Calculated results with some random noise added

A substitutional Sn impurity at the Hf site paired with a substitutional Y impurity at the Hf site in monoclinic hafnium oxide was studied in approximate DFT-HSE06, where its binding energy (positive if they attract) (Sn_Hf(0) + Y_Hf(-1) → Sn_Hf–Y_Hf(-1)) equals 0.13 eV.

Within approximate DFT-r2SCAN, diffusion of Si-site Sb via Si vacancies in diamond-cubic silicon (-1 charge state) is found to have a migration barrier (in all three dimensions) of 1.01 eV.

Within approximate DFT-HSE06, a missing In atom in CuAu-I ordered In0.5Ga0.5As (an ordered alloy) (remark: v_In can rearrange into a lower defect; at or just beyond a band edge in HSE06) is found to have a transition level above valence band (-2/-3) of 1.2 eV.

Within approximate DFT-HSE06, S_i diffusion in orthorhombic yttrium fluoride (-2 charge state) is found to have a migration barrier (within the (1 0 0) plane) of 1.02 eV.

Within approximate DFT-HSE06, a substitutional C impurity at the Al site paired with a missing O atom in alpha-alumina in R-3c (remark: C_Al–v_O(-4) can rearrange into a lower defect; C_Al–v_O(-4) may not be converged; C_Al–v_O can rearrange into a lower defect; the host may rearrange around C_Al–v_O(-4); the host may rearrange around C_Al(-3)) is found to have a binding energy (positive if they attract) (Fermi level at the conduction band's bottom) of 2.03 eV.

B on Si's site next to C on Si's site in beta-Si3N4 in P63/m was studied in approximate DFT-HSE06, where its binding energy (positive if they attract) (Fermi level at the valence band's top) equals 0.71 eV.

Within approximate DFT-HSE06, Sr on Hf's site next to Ti on Hf's site in HfZrO4 in Pc (an ordered alloy) is found to have a binding energy (positive if they attract) (Sr_Hf(-2) + Ti_Hf(-1) → Sr_Hf–Ti_Hf(-3)) of -0.12 eV.

Within approximate DFT-HSE06, Mg_i diffusion in bulk 2H-tungsten diselenide (+2 charge state) is found to have a migration barrier (within the (0 0 1) plane) of 0.98 eV.

As on N's site next to Zn on Ga's site in wurtzite GaN in P63mc was studied in approximate DFT-HSE06 (remark: As_N–Zn_Ga can rearrange into a lower defect), where its transition level above valence band (+1/0) equals 0.69 eV.

Diffusion of Ti-site Sr via Ti vacancies in rutile titanium dioxide (-6 charge state) was studied in approximate DFT-r2SCAN (remark: The guest and the vacancy have formal charges of one sign, so they may repel, and be kept together only by the definition), where its migration barrier (in all three dimensions) equals 2.2 eV.

Within approximate DFT-HSE06, a substitutional C impurity at the Si site paired with a substitutional Hf impurity at the Si site in α-quartz silica (remark: C_Si–Hf_Si can rearrange into a lower defect) is found to have a binding energy (positive if they attract) (between neutral defects) of 1.06 eV.

A substitutional C impurity at the N site paired with a substitutional Y impurity at the Al site in wurtzite aluminum nitride was studied in approximate DFT-HSE06, where its binding energy (positive if they attract) (C_N(0) + Y_Al(0) → C_N–Y_Al(0)) equals 0.82 eV.